ML estimates for real and hypothetical materials (not first-principles results)

When Lu<sub>5</sub>Si<sub>3</sub> in contact with Si(110) is calculated with ML-r2SCAN with HSE06 band edges (remark: this method failed a lab check), the E<sub>c</sub> − E<sub>F</sub> at the interface is 0.34 eV.
When Ni<sub>2</sub>Ga<sub>3</sub> in contact with GaSb(110) is calculated with ML-r2SCAN with HSE06 band edges (remark: this method failed a lab check), the E<sub>c</sub> − E<sub>F</sub> at the interface is 0.34 eV.
We ran ML-r2SCAN with HSE06 band edges on La in contact with GaN(000-1) (remark: this method failed a lab check) and found that its E<sub>c</sub> − E<sub>F</sub> at the interface is 0.69 eV.
We ran ML-r2SCAN with HSE06 band edges on Re in contact with ZnO(000-1) (remark: this method failed a lab check) and found that its E<sub>c</sub> − E<sub>F</sub> at the interface is 0.06 eV.
We ran ML-r2SCAN with HSE06 band edges on Fe3Sn on GaN(0001) (remark: this method failed a lab check) and found that its E<sub>c</sub> − E<sub>F</sub> at the interface is 0.98 eV.
We ran ML-r2SCAN with HSE06 band edges on TaB<sub>2</sub> in contact with H-terminated diamond(110) (remark: this method failed a lab check) and found that its E<sub>c</sub> − E<sub>F</sub> at the interface is 4.91 eV.
When Hf<sub>2</sub>Au in contact with β-Ga<sub>2</sub>O<sub>3</sub>(010) is calculated with ML-r2SCAN with HSE06 band edges (remark: this method failed a lab check), the E<sub>c</sub> − E<sub>F</sub> at the interface is 0.06 eV.
We ran ML-r2SCAN with HSE06 band edges on Ru2P on β-Ga2O3(-201) (remark: this method failed a lab check) and found that its E<sub>c</sub> − E<sub>F</sub> at the interface is 0.71 eV.
We ran ML-r2SCAN with HSE06 band edges on MnCoSi in contact with Ge(001) (remark: this method failed a lab check) and found that its E<sub>c</sub> − E<sub>F</sub> at the interface is 0.52 eV.
When WN in contact with GaAs(110) is calculated with ML-r2SCAN with HSE06 band edges (remark: this method failed a lab check), the E<sub>c</sub> − E<sub>F</sub> at the interface is 0.47 eV.
We ran ML-r2SCAN with HSE06 band edges on YTe in contact with diamond(111) (remark: this method failed a lab check) and found that its E<sub>c</sub> − E<sub>F</sub> at the interface is 4.03 eV.
When NiZn in contact with diamond(110) is calculated with ML-r2SCAN with HSE06 band edges (remark: this method failed a lab check), the E<sub>c</sub> − E<sub>F</sub> at the interface is 4.17 eV.
When ScPd<sub>2</sub>Ga in contact with Cd<sub>2</sub>SeTe(001) is calculated with ML-r2SCAN with HSE06 band edges (remark: this method failed a lab check), the E<sub>c</sub> − E<sub>F</sub> at the interface is -0.17 eV.
We ran ML-r2SCAN with HSE06 band edges on NbH2 on 4H-SiC(0001) (remark: this method failed a lab check) and found that its E<sub>c</sub> − E<sub>F</sub> at the interface is 0.63 eV.
We ran ML-r2SCAN with HSE06 band edges on ScPt in contact with SiGe(110) (remark: this method failed a lab check) and found that its E<sub>c</sub> − E<sub>F</sub> at the interface is 0.57 eV.
When MgGa<sub>2</sub> in contact with H-terminated diamond(111) is calculated with ML-r2SCAN with HSE06 band edges (remark: this method failed a lab check), the E<sub>c</sub> − E<sub>F</sub> at the interface is 4.65 eV.
We ran ML-r2SCAN with HSE06 band edges on HfZn2 on AlGaN2(10-10) (remark: this method failed a lab check) and found that its E<sub>c</sub> − E<sub>F</sub> at the interface is 1.36 eV.
When AuZn in contact with SiGe(001) is calculated with ML-r2SCAN with HSE06 band edges (remark: this method failed a lab check), the E<sub>c</sub> − E<sub>F</sub> at the interface is 0.84 eV.
When HfRh<sub>3</sub> in contact with AlGaSb<sub>2</sub>(110) is calculated with ML-r2SCAN with HSE06 band edges (remark: this method failed a lab check), the E<sub>c</sub> − E<sub>F</sub> at the interface is 0.52 eV.
When Fe in contact with AlN(0001) is calculated with ML-r2SCAN with HSE06 band edges (remark: this method failed a lab check), the E<sub>c</sub> − E<sub>F</sub> at the interface is 2.78 eV.
When TiNi3 on diamond(110) is calculated with ML-r2SCAN with HSE06 band edges (remark: this method failed a lab check), the E<sub>c</sub> − E<sub>F</sub> at the interface is 4.39 eV.
When Ni<sub>2</sub>In in contact with InAlAs<sub>2</sub>(001) is calculated with ML-r2SCAN with HSE06 band edges (remark: this method failed a lab check), the E<sub>c</sub> − E<sub>F</sub> at the interface is 0.58 eV.
When HfAl<sub>3</sub> in contact with ZnO(10-10) is calculated with ML-r2SCAN with HSE06 band edges (remark: this method failed a lab check), the E<sub>c</sub> − E<sub>F</sub> at the interface is -0.40 eV.
We ran ML-r2SCAN with HSE06 band edges on PdBi<sub>2</sub> in contact with GaN(000-1) (remark: this method failed a lab check) and found that its E<sub>c</sub> − E<sub>F</sub> at the interface is 1.90 eV.